Estimates, from a fitted model

For each compound: ML-estimated band gap energy [eV]; ML-estimated static dielectric constant; ML-estimated highest zone-centre phonon frequency [cm⁻¹]
In2Mg2Se5: 2.11, 11, 350
ScErO3: 5.87, 23, 660
Rb2AgBiBr0.54I5.46: 1.87, 13, 150
In0.4Ga0.6BiSe3: 1.14, 36, 250
Mo1.96Ta0.04WO6: 0.85, 18, 780
Sn0.95Fe0.04Ga0.0392Al0.0008Te: 0.28, 100, 89
Ga4Cu1.84Na0.16Te7: 1.08, 13, 230
K4Si(HfSe3)4: 1.75, 18, 380
Y2O2.7S0.3: 4.87, 13, 570
As4Ca8.82Mg0.18S15: 2.57, 11, 400
Na0.4Cs0.6In3S5: 2.52, 13, 370
Nb4ScO8: 0.67, 21, 760
Na0.05Ti0.97In0.03Se2: 0.13, 47, 310
Zn3Sb1.88P0.12: 0.53, 24, 240
ZnGaBS4: 3.70, 9, 670
NiBa2Ge2O7: 4.14, 9, 860